Surrogate-model predictions for materials that may not exist (not calculations):

Within ML-r²SCAN, rhombohedral FeMgMn₂Os₂Sc₆ in R3m is found to have a magnetic transition temperature (MFA) of 818 K. Within ML-r²SCAN, SrNi10As6 in Pnma is found to have an absolute spin polarisation at the Fermi level of 1.8 %. Within ML-r²SCAN shifted to the HSE06 gap, trigonal AlMoO₆Sc in P3̄1c is found to have an estimated absorption onset relative to the band gap of 0.216 eV. Sr2CeTe4 in Pbam was studied in ML-r²SCAN+rVV10, where its energy separation ΔE to the next valence band equals 0.006 eV.